Rough figures, taken from calculations and perturbed at random.

As for In0.9375Al0.0625P/InAs0.375P0.625 on InP(001), the conduction-band edge of InAs₀.₃₇₅P₀.₆₂₅ above that of In₀.₉₃₇₅Al₀.₀₆₂₅P with approximate HSE06 with spin–orbit coupling comes out at -0.24 eV.
Method: approximate r2SCAN (Ansatz, on a learned potential's structure, coarse mesh); property: segregation energy per defect; structure: the (110) twist grain boundary (Σ = 3) of Cu with its lattice site of large atomic volume left vacant; value: about -0.11 eV.
Based on approximate hybrid DFT (HSE06), the association energy for neutral defects (positive = bound) for a defect pair of tin incorporated on the gallium sublattice and aluminum incorporated on the gallium sublattice (Sn_Ga–Al_Ga) in InGaZnO₄ (P2/m, ordered arrangement of the alloy atoms) is estimated at about 0.4 eV.
What does approximate hybrid DFT (HSE06) give for the dopant segregation energy (interface minus Si bulk) of Te replacing Ge or Si at the interface between Ge and the Si(001) substrate (1.69×10¹⁴ cm⁻²)? 0.05 eV.
Going by approximate DFT (r2SCAN), the (-2/+2) level relative to the valence band maximum for a defect pair of phosphorus incorporated on the tellurium sublattice and nitrogen incorporated on the tellurium sublattice (P_Te–N_Te) in ZnTe (remark: the host may rearrange around N_Te–P_Te(+2)) should be about -0.25 eV.
Evaluating the ΔE for solute transfer (bulk GaN → bulk AlN) for Si incorporated on Al or Ga sites at the AlN/GaN(0001) heterojunction interface (2.85×10¹⁴ cm⁻²) with approximate DFT (r2SCAN) gives about 0.76 eV.
As for an interstitial lithium impurity at the film-substrate interface of Si₀.₇₅Ge₀.₂₅ on Si(001) (1.69×10¹⁴ cm⁻²) (remark: the alloy is an ordered stand-in), the ΔE_seg (Si₀.₇₅Ge₀.₂₅ bulk → interface) with approximate DFT (r2SCAN) comes out at -0.1 eV.
For the conduction-band edge of Y₂Si₂O₇ above that of InSb for C2/m Y2Si2O7(010) on F-43m InSb(110), the approximate r2SCAN+rVV10 with HSE06 band edges value is about 3.10 eV.
Turning to B substituting for Si in plane 3 (site 2, 4 Si neighbors) at the a-Ti₀.₅₀Si₀.₅₀/Si interface, sample 16, the approximate HSE06 with spin–orbit coupling bulk-to-site segregation energy amounts to about -0.8 eV.
The approximate hybrid DFT (HSE06) metastable (0/+1) level relative to the valence band maximum for a defect pair of an interstitial hydrogen atom and scandium incorporated on the aluminum sublattice (Hᵢ–Sc_Al) in AlN is about 3.9 eV.
For the bulk-to-site segregation energy for B-doped a-Co₀.₅₀Si₀.₅₀/Si contact sample 4 (dopant on Si site 3, layer 1, coordination: 3 Co + 2 Si), the approximate HSE06 (VASP, unrelaxed) value is -0.79 eV.
We consider Zn0.625Cd0.375S0.3125Se0.6875/Hg0.1875Zn0.8125Se on GaAs(001), for which the approximate HSE06 with spin–orbit coupling valence-band edge of Zn₀.₆₂₅Cd₀.₃₇₅S₀.₃₁₂₅Se₀.₆₈₇₅ above that of Hg₀.₁₈₇₅Zn₀.₈₁₂₅Se is -0.3 eV.
System: Al₀.₈₁₂₅In₀.₁₈₇₅As/Ga₀.₃₇₅In₀.₆₂₅P, pseudomorphic on GaAs(110); functional: approximate HSE06 with spin–orbit coupling; conduction-band edge of In₀.₆₂₅Ga₀.₃₇₅P above that of In₀.₁₈₇₅Al₀.₈₁₂₅As: -0.2 eV.
What does approximate DFT (r2SCAN) give for the relative energy when substituting for Si in the 5th Si atomic layer (main interface site = 0) of gallium occupying Ge or Si lattice sites at the interface of Si₀.₅Ge₀.₅ on (110)-oriented silicon (1.19×10¹⁴ cm⁻²) (remark: the alloy is an ordered stand-in)? 0.25 eV.
The approximate HSE06 with spin–orbit coupling number for the Φ_Bn shift of In for Ge in the film (site 1, with 5 Ti and 1 Ge as neighbours) at a contact of amorphous Ti0.50(Si,Ge)0.50 on Si0.5Ge0.5, sample 13 is -0.1 eV.
For reference, the approximate PBE0 metastable (-3/-2) level relative to the valence band maximum for C on O's site next to Lu on Hf's site in monoclinic HfO2 (P21/c) is about 4.02 eV.
If approximate DFT (r2SCAN) is used for diffusion of the Ag_Nb-Vac_Nb complex in Nb, the resulting E_form(vacancy) is about 2.38 eV.
